Estimates for ideal, clean interfaces

According to estimated r2SCAN+rVV10, an antifluorite Ir₂P(111)/layered antiperovskite Na₄OI₂(001) junction (remark: this method failed a lab check: work of separation) has a work of separation of 0.49 J/m^2.

According to estimated r2SCAN+rVV10, a bcc Cs(100)/fcc Pt(100) junction has a work of separation of 1.93 J/m^2.

According to estimated r2SCAN+rVV10, Im-3m Cs(110) on R-3m SrCN2(01-12) (remark: this method failed a lab check: work of separation) has a work of separation of 0.36 J/m^2.

At the estimated r2SCAN+rVV10 level, an α-V₃S(100)/orthorhombic GeSe(100) junction (remark: this method failed a lab check: work of separation) shows a work of separation of 1.89 J/m^2.

According to estimated r2SCAN+rVV10, a tetragonal CoSn₂(101)/tetragonal CuAlSe₂(101) junction (remark: this method failed a lab check: work of separation) has a work of separation of 0.68 J/m^2.

At the estimated r2SCAN+rVV10 level, Cmcm LaRh(001) on P4/nmm AgLaOS(001) (remark: this method failed a lab check: work of separation) shows a work of separation of 2.25 J/m^2.

At the estimated r2SCAN+rVV10 level, a cubic Nb₃Al₂C(100)/monoclinic BiVO₄(010) junction (remark: this method failed a lab check: work of separation) shows a work of separation of 2.41 J/m^2.

At the estimated r2SCAN+rVV10 level, a tetragonal WSi₂(101)/tetragonal SrGa₄(101) junction shows a work of separation of 2.25 J/m^2.

According to estimated r2SCAN+rVV10, a cubic SrTl(111)/fcc Cu(100) junction has a work of separation of 1.93 J/m^2.

At the estimated r2SCAN+rVV10 level, a cubic ZrO₂(111)/cubic KMgF₃(110) junction shows a work of separation of 0.85 J/m^2.

At the estimated r2SCAN+rVV10 level, a cubic YZn(100)/hexagonal GaN(10-10) junction (remark: this method failed a lab check: work of separation) shows a work of separation of 2.64 J/m^2.

At the estimated r2SCAN+rVV10 level, a trigonal NiTe₂(0001)/hexagonal Sm(0001) junction shows a work of separation of 2.15 J/m^2.

At the estimated r2SCAN+rVV10 level, an α-MoB(001)/trigonal CaCd₂Sb₂(10-11) junction (remark: this method failed a lab check: work of separation) shows a work of separation of 1.31 J/m^2.

At the estimated r2SCAN+rVV10 level, a β′-NbRu(110)/cubic TaN(100) junction shows a work of separation of 3.54 J/m^2.

At the estimated r2SCAN+rVV10 level, a NaCl-type LaBi(100)/cubic Bi₄Si₃O₁₂(100) junction (remark: this method failed a lab check: work of separation) shows a work of separation of 1.57 J/m^2.

According to estimated r2SCAN+rVV10, a fcc Pb(111)/monoclinic CuAl(001) junction has a work of separation of 1.82 J/m^2.

According to estimated r2SCAN+rVV10, a cubic Nb₃Ge(100)/rhombohedral CsGeI₃(11-20) junction (remark: this method failed a lab check: work of separation) has a work of separation of 1.73 J/m^2.

At the estimated r2SCAN+rVV10 level, I4/mmm Pt2Si(112) on P-6m2 MoP(10-11) shows a work of separation of 3.19 J/m^2.

According to estimated r2SCAN+rVV10, a tetragonal WB(001)/α-BaCu₂S₂(001) junction (remark: this method failed a lab check: work of separation) has a work of separation of 1.94 J/m^2.

According to estimated r2SCAN+rVV10, a SiO₂(110) (I-42d)/α-ZnAl₂S₄(100) junction has a work of separation of 1.88 J/m^2.

At the estimated r2SCAN+rVV10 level, a cubic Mo₃Ge(100)/bct Pa(110) junction shows a work of separation of 4.33 J/m^2.

According to estimated r2SCAN+rVV10, a hexagonal NbAu₂(10-11)/B20 PdGa(110) junction has a work of separation of 2.9 J/m^2.

At the estimated r2SCAN+rVV10 level, a cubic Ag₂O(110)/cubic CaF₂(110) junction shows a work of separation of 0.94 J/m^2.

At the estimated r2SCAN+rVV10 level, the LiNbO₃(11−20)/Zr(0001) interface (remark: this method failed a lab check: a work of adhesion's change between two substrates) shows a work of separation of 2.89 J/m^2.